A fitted model's guesses (not simulated directly)

Crystal; Symmetry; System; Functional; Remark; Result
Co8CaNa3O16; C2/m; at 300 K; ML-r2SCAN+U; -; isotopically pure lattice thermal conductivity 16 W/(m K)
Si-B-K-O glass (cation ratio Si:B:K = 63:20:17); -; -; ML-r2SCAN+rVV10; a learned potential made the glass; Young's modulus 40 GPa
Si/In0.125Ga0.875As0.875P0.125 on Si0.53125Ge0.46875(001); -; -; ML-HSE06+SOC; this method failed a lab check; hole barrier from the first layer into the second -0.3 eV
CsSbI4; C2/c; -; ML-HSE06; -; estimated band gap 2.7 eV